- a-W–In–Sn–Si–O (9.5 at.% W, 8.5 at.% In, 7 at.% Sn, 6.6 at.% Si and 68.4 at.% O): ML-r2SCAN+rVV10 (remark: a learned potential made the glass) formation energy E_f -2.2 eV/atom
- a-LaAsTe (atomic ratio La:As:Te = 15:21:64): ML-r2SCAN+rVV10 (remark: a learned potential made the glass) formation energy E_f -0.3 eV/atom
- amorphous Mo72B16Hf8Nb4: ML-r2SCAN (remark: a learned potential made the glass) formation energy E_f 0.1 eV/atom
- a-SbPSe (atomic ratio Sb:P:Se = 7:18:75): ML-r2SCAN+rVV10 (remark: a learned potential made the glass) formation energy E_f 0.0 eV/atom
- NiZrSi metallic glass (atomic ratio Ni:Zr:Si = 74:4:22): ML-r2SCAN (remark: a learned potential made the glass) formation energy E_f -0.3 eV/atom
- a-In–Mg–Si–O (36.3 at.% In, 2.8 at.% Mg, 1.2 at.% Si and 59.7 at.% O): ML-r2SCAN+rVV10 (remark: a learned potential made the glass) formation energy E_f -1.9 eV/atom
- amorphous Y11Si34S55: ML-r2SCAN+rVV10 (remark: a learned potential made the glass) formation energy E_f -0.8 eV/atom
- amorphous Si70Bi16B14 oxide: ML-r2SCAN+rVV10 (remark: a learned potential made the glass) formation energy E_f -2.7 eV/atom
- a-AsSbS (atomic ratio As:Sb:S = 8:11:81): ML-r2SCAN+rVV10 (remark: a learned potential made the glass) formation energy E_f 0.0 eV/atom
- TiCu metallic glass (atomic ratio Ti:Cu = 52:48): ML-r2SCAN (remark: a learned potential made the glass) formation energy E_f 0.0 eV/atom
- a-Si–Al–O–N (34.3 at.% Si, 4.2 at.% Al, 34.4 at.% O and 27 at.% N): ML-r2SCAN+rVV10 (remark: a learned potential made the glass) formation energy E_f -2.0 eV/atom
- amorphous Ta71Al15Nb8Si6 oxide: ML-r2SCAN+rVV10 (remark: a learned potential made the glass) formation energy E_f -3.0 eV/atom
- a-La–Sr–O (26.8 at.% La, 16.5 at.% Sr and 56.7 at.% O): ML-r2SCAN+rVV10 (remark: a learned potential made the glass) formation energy E_f -3.4 eV/atom
- amorphous Si43Ge25Zn17In15 oxide: ML-r2SCAN+rVV10 (remark: a learned potential made the glass) formation energy E_f -2.3 eV/atom
- amorphous C51Si25N14O10 at 2.592 g/cm³: ML-r2SCAN+rVV10 (remark: a learned potential made the glass) formation energy E_f -0.3 eV/atom
- a-Ge–Si–Ga–O (21.3 at.% Ge, 9.5 at.% Si, 3 at.% Ga and 66.2 at.% O): ML-r2SCAN+rVV10 (remark: a learned potential made the glass) formation energy E_f -2.1 eV/atom